Estimates, from a fitted model

# ML-estimated direct gap [electron volts]; ML-estimated total thermal conductivity [W/(m K)]; ML-estimated modulus of compression [GPa]
KAgI2 3.39 0.409 16
Rb2NaBiBr6 3.47 0.355 16
Sn0.8In0.2S 1.46 0.84 36
Ga1.63Co0.37O3 3.89 6.9 200
Tl3Cu4S4 0.88 1.16 41
ReNBr 1.50 14.2 44
MnRhO3 1.07 7.8 210
Al4GeC4 2.87 11.4 170